According to ML-r2SCAN, Nb9Mo [C2/m, #12] has a volume dependence of the magnetic moment, ∂ln m/∂ln V of 8.8.
At the ML-r2SCAN level, NiRh5Ga4 [P4/mmm, #123] shows a volume dependence of the magnetic moment, ∂ln m/∂ln V of 0.8.